Machine-learning estimates, not calculations

AuSn4(110)/In(001) junction | ML-r²SCAN+rVV10 | work of separation: 0.95 J m⁻²